Learned estimates of DFT results for materials that may not exist:

| Compound | Space group | Functional | Predicted E_g [eV] |
|---|---|---|---|
| KNaVMoO6 | P4/nmm | ML-DFT-r2SCAN | 0.00 |
| PtRh₂Sn | #166 | ML-DFT-r2SCAN | 0.00 |